Machine-learning estimates, not calculations

bixbyite Sc2O3, complex of magnesium on the scandium site and a missing scandium atom by ML-HSE06 → binding energy for Mg_Sc(-1) + v_Sc(-1) → Mg_Sc–v_Sc(-2) 0.31 eV
cuprite (Cu2O), first-neighbour pair formed by the La-on-Cu substitution and one Sr atom in place of a host Cu atom by surrogate HSE06 → binding energy (positive if they attract) (La_Cu(+1) + Sr_Cu(+1) → La_Cu–Sr_Cu(+2)) -0.12 eV
hexagonal La2O3 (P-3m1), nearest-neighbour pair of a single Hf atom replacing La and Ag on the La sublattice by ML-estimated HSE06 → defect-pair binding energy for Ag_La(-2) + Hf_La(-1) → Ag_La–Hf_La(-3) 0.22 eV
wurtzite GaN (P63mc), nearest-neighbor pair of the gallium vacancy and yttrium substituting for gallium by surrogate HSE06 → association energy for Y_Ga(0) + v_Ga(+1) → Y_Ga–v_Ga(+1) 0.46 eV
Hf0.5Zr0.5O2 in hafnia's polar orthorhombic form, with Hf and Zr in alternate (001) planes, Y at a site normally held by Zr paired with As at a site normally held by O at nearest-neighbour distance by estimated HSE06 → complex binding energy for total charge -2 -0.2 eV
orthorhombic HfO2 (Pca21), defect pair of a substitutional Lu impurity at the Hf site and the vanadium interstitial by ML-predicted HSE06 hybrid DFT → association energy ((Lu(Hf)–vanadium(i))^1- from Lu(Hf)^1- + vanadium(i)^0, positive if bound) 0.23 eV
zinc-blende CdTe, complex of boron on the cadmium site and a Ga_Cd substitution by ML-predicted HSE06 → binding energy evaluated at the conduction band's bottom -0.18 eV
wurtzite ZnO, Ta on Zn's site next to interstitial Cr by estimated HSE06 → charge-neutral pair binding energy 0.66 eV
wurtzite AlN, boron in place of one aluminum atom next to an O_i interstitial by ML-estimated HSE06 → binding energy of the pair in charge state 0 0.98 eV
rock-salt MgO, Nb_Mg-S_O pair by surrogate HSE06 → reaction energy gain for Nb_Mg(0) + S_O(0) + e⁻ → Nb_Mg–S_O(-1) 0.75 eV
CuAu-I ordered InGaAs2 (P-4m2), Zr_In-H_i pair, an ordered alloy by estimated HSE06 → binding energy (positive if they attract) (between neutral defects) 0.08 eV
θ-Al2O3, lanthanum in place of one aluminum atom paired with a H_i interstitial by surrogate HSE06 → complex binding energy for total charge -1 0.26 eV
tetragonal SrTiO3, Hf_Sr-In_Sr pair by surrogate HSE06 → pair binding energy (Hf_Sr(0) + In_Sr(0) → Hf_Sr–In_Sr(0)) 0.01 eV
3C-SiC, Cl_C-P_Si pair by surrogate HSE06 → binding energy (positive if they attract) (Fermi level at the conduction band's bottom) 0.87 eV
CaF2 (Fm-3m), nearest-neighbour configuration of Mn at a site normally held by Ca and Al on the Ca sublattice by ML-predicted HSE06 → binding energy (positive if they attract) (between neutral defects) 2.18 eV
α-quartz SiO2, silver replacing a silicon atom paired with magnesium replacing a silicon atom by estimated HSE06 → binding energy (positive if they attract) (Fermi level at the conduction band's bottom) -2.84 eV
diamond (C), Ti_C-Fe_i pair by ML-HSE06 → binding energy (attraction positive) for Ti_C(0) + Fe_i(0) → Ti_C–Fe_i(0) 1.69 eV
zinc-blende GaAs, Li on Ga's site next to Sn on Ga's site by ML-HSE06 → energy gain upon Li_Ga(-2) + Sn_Ga(+1) → Li_Ga–Sn_Ga(-1) 0.6 eV
bixbyite Y2O3, extra, interstitial carbon atom next to interstitial hydrogen by estimated HSE06 → binding energy (positive if they attract) (C_i(0) + H_i(-1) → C_i–H_i(-1)) 1.2 eV
silicon, Cr_i defect directly beside an interstitial Cu atom by ML-predicted HSE06 → E_B (neutral) 0.66 eV
zinc-blende GaSb (F-43m), Ca on Ga's site next to Zn on Ga's site by ML-HSE06 → energy released by the reaction Ca_Ga(-1) + Zn_Ga(-1) + h⁺ → Ca_Ga–Zn_Ga(-1) -0.04 eV
c-In2O3, Cl on O's site next to a vacancy of In by ML-predicted HSE06 → binding energy (positive if they attract) (between neutral defects) 2.25 eV
fluorite CeO2, Cd occupying one Ce site directly beside Ti substituting for Ce by ML-estimated HSE06 → binding energy (positive if they attract) (Cd_Ce(0) + Ti_Ce(+1) → Cd_Ce–Ti_Ce(+1)) 0.81 eV
BN (F-43m), single Na atom replacing B with a vacancy on the B sublattice as its nearest neighbour by ML-estimated HSE06 → binding energy (positive if they attract) (Na_B(-2) + v_B(-1) → Na_B–v_B(-3)) 0.76 eV